Calculated results with some random noise added

Compound & Space group & System & Method & Remark & Result \\
\hline
HfZrO4 & Pc & F in place of one O atom next to a vacancy on the O site, an ordered alloy & approximate HSE06 & - & binding energy with pair and constituents neutral 0.1 eV \\
4H-SiC & - & Mg_Si-Sc_Si complex & approximate HSE06 & - & binding energy (positive if they attract) (Mg_Si(0) + Sc_Si(0) → Mg_Si–Sc_Si(0)) 0.05 eV \\
monoclinic ZrO2 & - & substitutional Ti on the Zr sublattice beside a Sr_Zr substitution & approximate HSE06 & the host may rearrange around Sr_Zr–Ti_Zr(0); the host may rearrange around Sr_Zr(0) & binding energy (positive if they attract) (Sr_Zr(0) + Ti_Zr(0) → Sr_Zr–Ti_Zr(0)) 0.76 eV \\
monoclinic HfO2 & P21/c & Mg_Hf-Mg_Hf complex & approximate HSE06 & Mg_Hf–Mg_Hf(-4) may not be converged & binding energy (positive if they attract) (Mg_Hf(-2) + Mg_Hf(-2) → Mg_Hf–Mg_Hf(-4)) -0.89 eV \\
α-quartz SiO2 & P3221 & Hf_Si-H_i complex & approximate HSE06 & - & binding energy when E_F lies at the conduction band's bottom 0.27 eV \\
diamond cubic Si & Fd-3m & N on the Si sublattice with the Zn_Si substitutional defect as its nearest neighbour & approximate HSE06 & - & neutral-state association energy 2.03 eV \\
wurtzite GaN & - & C on Ga's site next to Mn on Ga's site & approximate HSE06 & - & binding energy associated with C_Ga(+1) + Mn_Ga(+2) → C_Ga–Mn_Ga(+3) 0.1 eV \\